Estimates, from a fitted model

Columns: ML-estimated band-gap energy [eV]; ML-estimated thermal conductivity [W/(cm K)]
Nd0.4Sb1.6Te2S | 0.49, 0.0064
Tl2HgSnS1.81Se2.19 | 1.4, 0.00374
TiAs2O10 | 3.5, 0.0289
Al0.4Ga0.6As | 1.9, 0.131
La3AsS5Cl2 | 3.0, 0.0101
Ca1.1Ga1.8Sn0.04Pb0.06O4 | 4.3, 0.0359
HgAlSbSe | 0.8, 0.0166
Sn2ScPrCs4Se9 | 1.9, 0.00441
AuLiSe4 | 1.1, 0.0154
Cu1.92Zn0.98Ge0.162As0.018Si0.85S4 | 2.7, 0.0201
SnMgNa2S4 | 2.9, 0.0160
AgAl2Br5O | 4.4, 0.0052
SbPBr8O | 2.2, 0.0055
BiS0.98O0.02I (Pnma) | 1.5, 0.0071
Cu3DyRb2Se4 | 1.7, 0.0081
ZnIn1.75Fe0.25O4 | 3.0, 0.074